Rough figures, taken from calculations and perturbed at random.

Entry for substitutional Se on the As or P site at the In0.5Al0.5As/InP(001) heterointerface (1.43×10¹⁴ atoms/cm²): approximate DFT (r2SCAN) segregation energy (from the interior of InP) = about 0.00 eV.
The approximate hybrid DFT (HSE06) value of the segregation energy (from the interior of Ge) for the lithium interstitial defect at the interface formed by GaAs on the (001) face of germanium (1.55×10¹⁴ atoms/cm²) is -0.10 eV.
Applied to the hydrogen interstitial defect at the interface formed by Si0.5Ge0.5 on the (110) face of silicon (1.19×10¹⁴ atoms/cm²) (remark: the alloy is an ordered stand-in), approximate DFT (r2SCAN) gives the segregation energy (from the interior of Si0.5Ge0.5) as about 0.0 eV.
If you need the segregation energy (from the interior of Ge) for S replacing Ge or Si at the interface between Ge and the Si(001) substrate (0.84×10¹⁴ atoms/cm²), approximate DFT (r2SCAN) gives -0.08 eV.
For the segregation energy (from the interior of Si0.5Ge0.5) of Pb in place of Ge or Si at the interface of Si0.5Ge0.5 on Si(001) (1.69×10¹⁴ per cm²) (remark: the alloy is an ordered stand-in), approximate DFT (r2SCAN) yields 0.01 eV.
Within approximate DFT (r2SCAN), the segregation energy (from the interior of Ge) for Bi substituting for Ge or Si at the interface between Si0.5Ge0.5 and the Ge(001) substrate (1.55×10¹⁴ atoms/cm²) (remark: the alloy is an ordered stand-in) comes to about -0.05 eV.
For Sb replacing Ge or Si at the interface between Ge and the Si(001) substrate (1.69×10¹⁴ atoms/cm²), approximate DFT (r2SCAN) gives the segregation energy (from the interior of Ge) as about -0.19 eV.
For the segregation energy (from the interior of Al0.25Ga0.75As) of substitutional O on the As site at the Al0.25Ga0.75As/GaAs(001) interface (0.78×10¹⁴ atoms/cm²), approximate DFT (r2SCAN) yields about -0.09 eV.
In the approximate DFT (r2SCAN) description of Ga replacing Ge or Si at the interface between Si0.75Ge0.25 and the Si(110) substrate (1.19×10¹⁴ atoms/cm²) (remark: the alloy is an ordered stand-in), the segregation energy (from the interior of Si) is -0.09 eV.
Method: approximate DFT (r2SCAN); property: segregation energy (from the interior of Ge); structure: Be substituting for Ge at the interface between GaAs and the Ge(001) substrate (0.78×10¹⁴ atoms/cm²); value: about -0.68 eV.
What does approximate DFT (r2SCAN) give for the segregation energy (from the interior of Si) of the bromine interstitial defect at the interface formed by GaP on the (001) face of silicon (0.84×10¹⁴ atoms/cm²)? 0.38 eV.
For substitutional Fe on the Al or Ga site at the Al0.25Ga0.75N/GaN(0001) heterointerface (2.85×10¹⁴ atoms/cm²), the approximate DFT (r2SCAN) segregation energy (from the interior of GaN) is 0.0 eV.
Our approximate DFT (r2SCAN) estimate of the segregation energy (from the interior of Ge) for In substituting for Ge at the interface between GaAs and the Ge(110) substrate (1.46×10¹⁴ atoms/cm²) is about -0.2 eV.
According to approximate DFT (r2SCAN), the segregation energy (from the interior of In0.5Ga0.5As) for substitutional S on the As or P site at the In0.5Ga0.5As/InP(001) heterointerface (0.72×10¹⁴ atoms/cm²) equals -0.06 eV.
At the approximate DFT (r2SCAN) level, the segregation energy (from the interior of GaAs) for substitutional Ge on the Al or Ga site at the Al0.25Ga0.75As/GaAs(001) heterointerface (1.56×10¹⁴ atoms/cm²) is about -0.03 eV.
